BeAl2Te4 (I422) | ML-r2SCAN+rVV10 | hole mass 0.58 m_e
Ba2Sr3Ag10F40 (#82) | ML-r2SCAN | hole mass 34 m_e